Output of a DFT surrogate for materials that may not exist (not calculations).

1. MnGa₃NiGe₂Mo₃O₁₅ (No. 148): ML-r²SCAN+U amorphous limit of the lattice thermal conductivity 1.67 W m-1 K-1
2. BaAl₅Ga₅GeIr₂ (No. 65): ML-r2SCAN meta-GGA (remark: probably metallic, and in good metals electrons carry most of the heat) amorphous limit of the lattice thermal conductivity 0.822 W m-1 K-1
3. Cs₂RbBaIn₈Pt₂ (No. 121): ML-r2SCAN meta-GGA (remark: probably metallic, and in good metals electrons carry most of the heat) amorphous limit of the lattice thermal conductivity 0.277 W m-1 K-1
4. DyCu₄Al (No. 216): ML-r2SCAN meta-GGA (remark: probably metallic, and in good metals electrons carry most of the heat) amorphous limit of the lattice thermal conductivity 0.95 W m-1 K-1
5. Cs₂HgSiTe₄ (No. 13): ML-r²SCAN+rVV10 amorphous limit of the lattice thermal conductivity 0.217 W m-1 K-1
6. La₃Zr₁₄Sc₆In₄ (No. 123): ML-r2SCAN meta-GGA (remark: probably metallic, and in good metals electrons carry most of the heat) amorphous limit of the lattice thermal conductivity 0.618 W m-1 K-1
7. NdHfGa₂Hg₂ (No. 227): ML-r2SCAN meta-GGA (remark: probably metallic, and in good metals electrons carry most of the heat) amorphous limit of the lattice thermal conductivity 0.520 W m-1 K-1
8. CrPd5Pt2 (Pbam): ML-r2SCAN meta-GGA (remark: probably metallic, and in good metals electrons carry most of the heat) amorphous limit of the lattice thermal conductivity 0.813 W m-1 K-1